# A fitted model's guesses for real and hypothetical materials (not simulated directly)

rhombohedral Rb2Zn3SnF12 (R32) by ML-r2SCAN shifted to the HSE06 gap → threshold energy for direct absorption of 1 per micrometer 7.01 eV
triclinic ZnAl2TeS3 (P1) by ML-r2SCAN+rVV10 shifted to the HSE06 gap → threshold energy for direct absorption of 1 per micrometer 3.46 eV
triclinic C5H9NO2 (P-1) by ML-r2SCAN+rVV10 shifted to the HSE06 gap → threshold energy for direct absorption of 1 per micrometer 6.19 eV
orthorhombic SnMnGeS4 (Fdd2) by ML-r2SCAN+rVV10 shifted to the HSE06 gap → threshold energy for direct absorption of 1 per micrometer 2.09 eV
Zn3Se2Te (Cc) by ML-r2SCAN shifted to the HSE06 gap → threshold energy for direct absorption of 1 per micrometer 2.28 eV
Ta3AsP6O24 (R3) by ML-r2SCAN shifted to the HSE06 gap → threshold energy for direct absorption of 1 per micrometer 4.05 eV
tetragonal Ba2CuO2F2 (I4/mmm) by ML-r2SCAN shifted to the HSE06 gap → threshold energy for direct absorption of 1 per micrometer 3.32 eV
monoclinic RbBiF4 (P2_1/m) by ML-r2SCAN shifted to the HSE06 gap → threshold energy for direct absorption of 1 per micrometer 6.05 eV
GaAgUBr6 (P-31c) by ML-r2SCAN+U shifted to the HSE06 gap → threshold energy for direct absorption of 1 per micrometer 2.44 eV
rhombohedral La3BiO6 (R-3) by ML-r2SCAN shifted to the HSE06 gap+SOC → threshold energy for direct absorption of 1 per micrometer 3.59 eV
tetragonal RbBaPaS4 (I4mm) by ML-r2SCAN+rVV10 shifted to the HSE06 gap → threshold energy for direct absorption of 1 per micrometer 2.74 eV
rhombohedral MgBeTi2O6 (R3) by ML-r2SCAN shifted to the HSE06 gap → threshold energy for direct absorption of 1 per micrometer 5.09 eV
rhombohedral SrLa2TiO6 (R3) by ML-r2SCAN shifted to the HSE06 gap → threshold energy for direct absorption of 1 per micrometer 5.19 eV
triclinic CsKSb2HClF6 (P-1) by ML-r2SCAN shifted to the HSE06 gap → threshold energy for direct absorption of 1 per micrometer 5.51 eV
orthorhombic NbTe2H2NO2 (Imm2) by ML-r2SCAN+rVV10 shifted to the HSE06 gap → threshold energy for direct absorption of 1 per micrometer 1.47 eV
monoclinic AgPt(PO4)2 (C2/m) by ML-r2SCAN shifted to the HSE06 gap → threshold energy for direct absorption of 1 per micrometer 1.41 eV
cubic Rb2CsInF6 (Fm-3m) by ML-r2SCAN shifted to the HSE06 gap → threshold energy for direct absorption of 1 per micrometer 7.96 eV
monoclinic Rb3US4 (P2/c) by ML-r2SCAN+rVV10 shifted to the HSE06 gap → threshold energy for direct absorption of 1 per micrometer 2.76 eV
monoclinic C15H16CuO2 (P2_1) by ML-r2SCAN+rVV10 shifted to the HSE06 gap → threshold energy for direct absorption of 1 per micrometer 3.27 eV
orthorhombic K4NbSbPd2O2 (P222_1) by ML-r2SCAN+rVV10 shifted to the HSE06 gap → threshold energy for direct absorption of 1 per micrometer 1.71 eV
monoclinic Ti2I3Cl3 (Pm) by ML-r2SCAN+U+rVV10 shifted to the HSE06 gap → threshold energy for direct absorption of 1 per micrometer 2.37 eV
rhombohedral Cs2Nb2WS6 (R32) by ML-r2SCAN shifted to the HSE06 gap → threshold energy for direct absorption of 1 per micrometer 1.70 eV
monoclinic NiMnO2 (P2_1/m) by ML-r2SCAN+U shifted to the HSE06 gap → threshold energy for direct absorption of 1 per micrometer 3.00 eV
monoclinic Na2SiSe2O (C2/m) by ML-r2SCAN+rVV10 shifted to the HSE06 gap → threshold energy for direct absorption of 1 per micrometer 4.16 eV
tetragonal Ba4Fe3MoS12 (P4/mmm) by ML-r2SCAN+U shifted to the HSE06 gap → threshold energy for direct absorption of 1 per micrometer 0.94 eV
rhombohedral Fe(SeTe4)2 (R3) by ML-r2SCAN+U shifted to the HSE06 gap → threshold energy for direct absorption of 1 per micrometer 0.82 eV
Mg2TeO5 (Pnma) by ML-r2SCAN shifted to the HSE06 gap → threshold energy for direct absorption of 1 per micrometer 4.52 eV
monoclinic C13H14Se7 (C2/c) by ML-r2SCAN+rVV10 shifted to the HSE06 gap → threshold energy for direct absorption of 1 per micrometer 2.32 eV
monoclinic Li11Lu10Pb2IO25 (P2_1/c) by ML-r2SCAN shifted to the HSE06 gap → threshold energy for direct absorption of 1 per micrometer 3.15 eV
tetragonal Pu2Zn2H4ICl3F2 (I-4m2) by ML-r2SCAN+rVV10 shifted to the HSE06 gap → threshold energy for direct absorption of 1 per micrometer 3.11 eV
monoclinic N20S2F14 (C2/m) by ML-r2SCAN+rVV10 shifted to the HSE06 gap → threshold energy for direct absorption of 1 per micrometer 2.74 eV
rhombohedral Co3O3(PO4) (R3m) by ML-r2SCAN+U shifted to the HSE06 gap → threshold energy for direct absorption of 1 per micrometer 2.94 eV